1. Ba2SeS (space group P-4m2): ML-r2SCAN (remark: without LO-TO splitting) ω_max(Γ) 174 cm^-1
2. Sr2AgP (space group Fm-3m): ML-r²SCAN+rVV10 (remark: without LO-TO splitting) ω_max(Γ) 168 cm^-1
3. Al3RuO6 (space group R-3): ML-r2SCAN (remark: without LO-TO splitting) ω_max(Γ) 793 cm^-1
4. Ba2SrGa6O12 (space group R-3c): ML-r2SCAN (remark: without LO-TO splitting) ω_max(Γ) 816 cm^-1
5. LiNbO3-type LiUO3: ML-r²SCAN+U (remark: without LO-TO splitting) ω_max(Γ) 745 cm^-1
6. Ca4PtO5 (space group Immm): ML-r2SCAN (remark: without LO-TO splitting) ω_max(Γ) 583 cm^-1
7. Ba4Zr3Si2O14 (space group Cmce): ML-r2SCAN (remark: without LO-TO splitting) ω_max(Γ) 994 cm^-1
8. Na3Ca3GaP4 (space group P4/ncc): ML-r2SCAN (remark: without LO-TO splitting) ω_max(Γ) 345 cm^-1
9. La3GaSe6 (space group Cmc21): ML-HSEsol (remark: without LO-TO splitting) ω_max(Γ) 252 cm^-1
10. BaY2F8 (space group I4/m): ML-r2SCAN (remark: without LO-TO splitting) ω_max(Γ) 439 cm^-1
11. Y4N2S3 (space group C2/m): ML-r2SCAN (remark: without LO-TO splitting) ω_max(Γ) 649 cm^-1
12. Cs7Ba7Sr3AsP8 (space group P42/mmc): ML-r²SCAN0 (remark: without LO-TO splitting) ω_max(Γ) 275 cm^-1
13. Li2SnTe3 (space group Cc): ML-r²SCAN+rVV10 (remark: without LO-TO splitting) ω_max(Γ) 330 cm^-1
14. NiV2O6 (space group R3): ML-r²SCAN+U (remark: without LO-TO splitting) ω_max(Γ) 913 cm^-1
15. Sb2O(SeO4)2 (space group P41212): ML-HSE06 (remark: without LO-TO splitting) ω_max(Γ) 956 cm^-1
16. Ag2CaSiSe3S (space group Cm): ML-r²SCAN+rVV10 (remark: without LO-TO splitting) ω_max(Γ) 489 cm^-1
17. CsCaF3 (space group Pm-3m): ML-r2SCAN (remark: without LO-TO splitting) ω_max(Γ) 363 cm^-1
18. Li4Ca3Si2Sb6 (space group C2/m): ML-r2SCAN (remark: without LO-TO splitting) ω_max(Γ) 426 cm^-1
19. Y2TePd2Rh (space group P-62m): ML-r²SCAN+rVV10 (remark: without LO-TO splitting) ω_max(Γ) 200 cm^-1
20. Zn4SiSn2SeO7 (space group P63/m): ML-r2SCAN (remark: without LO-TO splitting) ω_max(Γ) 934 cm^-1
21. Mg2ZnO3 (space group P-3m1): ML-r2SCAN (remark: without LO-TO splitting) ω_max(Γ) 610 cm^-1
22. TiNF (space group P3m1): ML-r²SCAN+U (remark: without LO-TO splitting) ω_max(Γ) 754 cm^-1
23. SrSiGe3O9 (space group P-6c2): ML-r²SCANh (remark: without LO-TO splitting) ω_max(Γ) 1012 cm^-1
24. PSeS (space group P21): ML-r²SCAN+rVV10 (remark: without LO-TO splitting) ω_max(Γ) 525 cm^-1